A machine-learned model estimated all of the following values to approximate the stated functional; they are not calculations or measurements. Some random noise has been added.

The ML-estimated r2SCAN+rVV10 value of the relaxed separation energy per unit area for the Ta(110)/MoN(10-10) (δ-MoN structure) junction incorporating 7.8 C atoms per square nanometre (remark: this method has passed no lab check, and failed one on pairs that react) is 2.36 J/m2.
The ML-estimated r2SCAN number for the work of adhesion (energy per area to part the interface into relaxed surfaces, leaving the impurity where the energy is lower) of the Ag(001)/corundum-type In2O3(0001) boundary decorated with 3.8 H atoms per square nanometre (remark: not checked against measurements) is about 0.58 J/m².
The ML-estimated r2SCAN+rVV10 interfacial work of separation (both surfaces relaxed, impurity retained by the one that binds it more strongly) for Ru(0001) deposited over 0.31 ML of Zr on baddeleyite-type HfO2(001) (remark: this method failed a lab check: a work of adhesion's change between two substrates) is 2.6 J/m².
For the relaxed work of separation for a film of Al(111) on C49-type HfSi2(101) with C at 0.85 monolayer coverage at the interface (remark: not checked against measurements), the ML-estimated r2SCAN value is 1.5 J/m².
